fwiw the ML-estimated energy gap of FeBaO2 (iron barium oxide) is 1.35 eV
fwiw the ML-estimated energy gap of Fe2Ag2Au2S3I8 is 2.29 eV
fwiw the ML-estimated energy gap of Li3NdSb2 (lithium neodymium antimonide) is 0.52 eV
fwiw the ML-estimated energy gap of EuBaGeS4 is 2.46 eV
fwiw the ML-estimated energy gap of Sr3BiO is 1.08 eV
fwiw the ML-estimated energy gap of KEr0.95Tm0.05S2 is 3.95 eV
fwiw the ML-estimated energy gap of CaSmCuS3 (Cmcm) is 2.50 eV
fwiw the ML-estimated energy gap of Na2Co4B4O11 is 3.35 eV
fwiw the ML-estimated energy gap of LaZn0.06Cu0.94TeO is 2.38 eV
fwiw the ML-estimated energy gap of Tm0.97Mn1.03O3 is 1.41 eV
fwiw the ML-estimated energy gap of Sr3InAgMo5O20 is 2.64 eV
fwiw the ML-estimated energy gap of Ba5SiBr6O4 is 4.87 eV